Output of a DFT surrogate for possibly hypothetical materials (not first-principles results)

With ML-DFT (r2SCAN), we obtain for a (121)-oriented surface of americium bismuth iron oxide (AmBiFe$_2$O$_6$) (No. 11) an E$_{surf}$ of 0.94 J/m².